Machine-learning estimates, not calculations

- diamond, Co at an interstitial site next to one K atom in an interstitial position: ML-estimated HSE06 E_B (neutral) 2.25 eV
- hafnon, HfSiO4, silicon replacing a hafnium atom paired with interstitial cobalt: surrogate HSE06 binding energy evaluated at mid-gap 1.5 eV
- wurtzite AlN, Fe on the Al sublattice immediately neighbouring the O-on-N substitution: ML-predicted HSE06 charge-conserving binding energy for Fe_Al(-1) + O_N(-1) → Fe_Al–O_N(-2) 0.65 eV
- Hf0.5Zr0.5O2 in hafnia's polar orthorhombic form, with Hf and Zr in alternate (001) planes, nearest-neighbor pair of Sr in place of one Hf atom and Si substituting for Zr: estimated HSE06 binding energy (positive if they attract) (between neutral defects) 1.54 eV
- orthorhombic Si2N2O, nearest-neighbor pair of a vacant O site and In at a Si site: ML-estimated HSE06 binding energy at E_F = mid-gap 1.3 eV
- 3C-SiC, B on C's site next to interstitial Na: ML-estimated HSE06 pair binding energy (B_C(-1) + Na_i(+1) → B_C–Na_i(0)) 0.9 eV
- α-quartz SiO2, Na interstitial beside a vacant Si site: surrogate HSE06 binding energy (attraction positive) for v_Si(-1) + Na_i(+1) → v_Si–Na_i(0) 2.47 eV
- zinc-blende ZnS (F-43m), Cl_S substitutional defect and one Se atom in place of a host S atom on neighbouring sites: surrogate HSE06 binding energy (positive if they attract) (Fermi level at mid-gap) 0.02 eV
- zinc-blende GaP, Be on Ga's site next to Si on P's site: ML-HSE06 binding energy of the -1 complex 0.02 eV
- zinc-blende SiGe (F-43m), beryllium on the silicon site paired with sulfur at a silicon site, an ordered alloy: ML-predicted HSE06 binding energy (positive if they attract) (Be_Si(-2) + S_Si(+2) → Be_Si–S_Si(0)) 1.15 eV
- crystalline InGaZnO4, with Ga and Zn ordered in rows, Na replacing an In atom beside a Ge_In substitution: ML-HSE06 binding energy when E_F lies at the valence band's top 0.26 eV
- tetragonal GeO2, Si-on-O substitution paired with Ta on the Ge sublattice at nearest-neighbour distance: ML-estimated HSE06 binding energy at E_F = the conduction band's bottom 0.45 eV
- BN (F-43m), O on the N sublattice next to substitutional Ge on the B site: ML-estimated HSE06 binding energy (attraction positive) for Ge_B(+1) + O_N(0) → Ge_B–O_N(+1) 1.38 eV
- ZB GaAs, Hf_Ga-In_Ga pair: surrogate HSE06 binding energy (positive if they attract) (Fermi level at mid-gap) 0.01 eV
- wurtzite GaN, Si_N substitutional defect paired with an extra C atom between lattice sites at nearest-neighbour distance: ML-HSE06 defect-pair binding energy for Si_N(+1) + C_i(+2) → Si_N–C_i(+3) 1.49 eV
- cubic AlAs, complex of Mg on the Al sublattice and a single Ga atom replacing As at nearest-neighbour separation: ML-HSE06 binding energy for E_F pinned at the valence band's top 0.77 eV
- zinc-blende CdTe (F-43m), complex of Cl substituting for Te and Fe in place of one Cd atom: ML-HSE06 reaction energy gain for Cl_Te(+1) + Fe_Cd(0) → Cl_Te–Fe_Cd(+1) 0.25 eV
- beta-Ga2O3 (C2/m), interstitial Be beside the Ga vacancy: ML-HSE06 binding energy (positive if they attract) (v_Ga(-3) + Be_i(+2) → v_Ga–Be_i(-1)) 4.29 eV
- hexagonal La2O3, rhenium on the lanthanum site next to a chromium interstitial: ML-HSE06 binding energy of the -4 complex 1.32 eV
- rutile TiO2, Co_i-K_i complex: surrogate HSE06 binding energy (Fermi level at the host's own trapped hole's level) 0.02 eV
- cuprite Cu2O, single Ca atom replacing Cu paired with Nb substituting for Cu at nearest-neighbour distance: surrogate HSE06 binding energy (positive if they attract) (Ca_Cu(-1) + Nb_Cu(+1) → Ca_Cu–Nb_Cu(0)) 0.93 eV
- rutile SnO2 (P42/mnm), complex of S at an O site and an extra, interstitial Li atom: ML-HSE06 binding energy, neutral complex from neutral partners 0.1 eV
- bixbyite Y2O3, nearest-neighbour pair of one Nb atom in place of a host Y atom and a single Ba atom replacing Y: ML-predicted HSE06 defect-pair binding energy for Ba_Y(-1) + Nb_Y(+2) → Ba_Y–Nb_Y(+1) 0.81 eV
- zinc-blende BAs, B on As's site next to Ge on B's site: ML-predicted HSE06 binding energy of the pair in charge state 0 1.27 eV